Estimated by a model fitted to DFT

When a Mn_i interstitial beside a carbon interstitial in 4H-SiC (space group P63mc) is calculated with ML-HSE06, the equilibrium binding energy at mid-gap is 2.79 eV.

When the Sn_Ga substitutional defect immediately neighbouring substitutional K on the Zn site in crystalline InGaZnO4, with Ga and Zn ordered in rows is calculated with ML-estimated HSE06, the fixed-charge binding energy for K_Zn(+1) + Sn_Ga(+1) → K_Zn–Sn_Ga(+2) is -0.17 eV.

When a complex of substitutional Zn on the Hf site and substitutional La on the Zr site at nearest-neighbour separation in Hf0.5Zr0.5O2 in hafnia's polar orthorhombic form, with Hf and Zr in alternate (001) planes is calculated with estimated HSE06 (remark: shallow levels aren't counted), the location of ε(-1/-3) above the valence band edge is 1.61 eV.

When Pd on Si's site next to Zn on Si's site in diamond cubic Si (space group Fd-3m) is calculated with ML-estimated HSE06, the binding energy (attraction positive) for Pd_Si(+1) + Zn_Si(-1) → Pd_Si–Zn_Si(0) is 1.93 eV.

We ran ML-estimated HSE06 on vanadium in an interstitial position complexed with H in an interstitial position in anatase (O₂Ti) and found that its pairing energy (neutral pair from neutral constituents, > 0 is attractive) is 0.11 eV.

We ran ML-estimated HSE06 on the V_Al-Ni_i complex in θ-Al2O3 and found that its energy released by the reaction v_Al(-1) + Ni_i(+2) → v_Al–Ni_i(+1) is 3.81 eV.

We ran ML-HSE06 on the nearest-neighbour pair of Be on the B sublattice and Mo occupying one B site in cubic BN (remark: shallow levels aren't counted) and found that its -1/-2 thermodynamic level below the CBM is 0.04 eV.

We ran ML-predicted HSE06 on the Al_Si-Pd_Ge pair in zinc-blende SiGe (space group F-43m) (an ordered alloy) and found that its binding energy of the -1 complex is 0.38 eV.

When Zr occupying one Be site and an extra Cu atom between lattice sites on neighbouring sites in wurtzite BeO (space group P63mc) is calculated with estimated HSE06 (remark: shallow levels aren't counted), the transition level below conduction band (-2/-3) is 0.48 eV.

We ran ML-HSE06 on one W atom in place of a host Al atom and one As atom in an interstitial position on neighbouring sites in zinc-blende AlAs (space group F-43m) and found that its binding energy at E_F = mid-gap is 1.57 eV.

We ran ML-HSE06 on an interstitial F atom and substitutional Cl on the As site side by side in zinc-blende BAs and found that its defect-pair binding energy for Cl_As(+1) + F_i(-1) → Cl_As–F_i(0) is 1.35 eV.

We ran ML-estimated r2SCAN on La on the N site paired with a N vacancy in ZrN (space group Fm-3m) (rock-salt) and found that its migration barrier is 4.18 eV.

We ran ML-predicted r2SCAN on the Se_Si–V_Si complex in TiSi2 (C54) and found that its kinetic barrier to long-range diffusion is 0.99 eV.

We ran ML-estimated HSE06 on a Si_Al substitution paired with a Mn interstitial in 2H-AlN and found that its binding energy (positive if they attract) (Si_Al(-1) + Mn_i(0) → Si_Al–Mn_i(-1)) is 1.6 eV.

When S at a Te site beside As on the Te site in zinc-blende CdTe is calculated with ML-HSE06, the neutral complex dissociation energy is -0.09 eV.

When Fe migration by the interstitial mechanism in LiTaO3 (space group R3c) (rhombohedral, charge 0) is calculated with ML-estimated HSE06, the long-range migration barrier is 0.83 eV.

We ran ML-estimated HSE06 on the nearest-neighbour configuration of the Ga-on-As substitution and F at an interstitial site in zinc-blende GaAs (remark: shallow levels aren't counted) and found that its depth of the +1/0 level below the CBM is 1.06 eV.

When a complex of a C_Ge substitution and a K interstitial in rutile GeO2 is calculated with surrogate HSE06, the complex binding energy for total charge +2 is 0.5 eV.

We ran estimated r2SCAN on Nb(i), q = +4 in InP (space group F-43m) (zinc-blende) and found that its migration barrier is 2.17 eV.

We ran ML-HSE06 on the Cl_N–V_N complex in the -1 charge state in Si2N2O (orthorhombic) and found that its migration barrier is 4.79 eV.

When the Na interstitial immediately neighbouring one Ta atom in place of a host Hf atom in monoclinic HfO2 (space group P21/c) is calculated with estimated HSE06 (remark: shallow levels aren't counted), the charge transition level (+2/+1) below the conduction band minimum is 1.44 eV.

When As on the Ga site paired with a vacancy on the O site in monoclinic Ga2O3 is calculated with ML-estimated HSE06 (remark: shallow levels aren't counted), the energy of the +2/0 transition above the valence band top is 2.95 eV.

We ran ML-estimated r2SCAN on mobile interstitial Hf in charge state +1 in GaP (space group F-43m) (zinc-blende) and found that its energy barrier for diffusion (excluding formation) is 1.94 eV.

We ran estimated HSE06 on N at an interstitial site in the first coordination shell of the Nb_Ce substitutional defect in fluorite CeO2 and found that its pair binding energy at total charge -1 is 0.88 eV.